Estimated by a model fitted to DFT

We ran ML-predicted r2SCAN+rVV10 on orthorhombic Ti3B4 (001) on cubic TiRu (100) and found that its work of separation is 4.5 J/m². When P4/nmm Bi2OS2(001) on R-3m Sr2NBr(0001) is calculated with ML-predicted r2SCAN+rVV10, the work of separation is 0.2 J/m². When tetragonal Ta4N5 (001) on tetragonal Y2Ge2O7 (001) is calculated with ML-predicted r2SCAN+rVV10 (remark: this method failed a lab check: work of separation), the work of separation is 2 J/m². When trigonal ZrSe2 (0001) on rhombohedral Ba2NF (0001) is calculated with ML-predicted r2SCAN+rVV10, the work of separation is 0.6 J/m². When cubic LaPb3 (110) on full-Heusler Co2MnSn (100) is calculated with ML-predicted r2SCAN+rVV10, the work of separation is 2.5 J/m². We ran ML-predicted r2SCAN+rVV10 on R-3m Y2C(0001) on P-4m2 InGaSb2(001) [zincblende (100)] (remark: this method failed a lab check: work of separation) and found that its work of separation is 2.1 J/m². We ran ML-predicted r2SCAN+rVV10 on tetragonal AgGaSe2 (101) on α-GaGeTe (0001) and found that its work of separation is 0.2 J/m². When I4/mmm In(001) on P4/nmm LaSF(001) is calculated with ML-predicted r2SCAN+rVV10 (remark: this method failed a lab check: work of separation), the work of separation is 0.5 J/m². We ran ML-predicted r2SCAN+rVV10 on hexagonal TaB2 (10-12) on tetragonal TiAl (001) and found that its work of separation is 5.5 J/m². We ran ML-predicted r2SCAN+rVV10 on cubic TiPtSn (110) on cation-ordered rock-salt Li3NbO4 (110) and found that its work of separation is 1.1 J/m². When α-Tl (10-10) on face-centered cubic Ac (100) is calculated with ML-predicted r2SCAN+rVV10, the work of separation is 1.5 J/m². When cubic PbTe (111) on trigonal La2O2S (0001) is calculated with ML-predicted r2SCAN+rVV10, the work of separation is 0.3 J/m².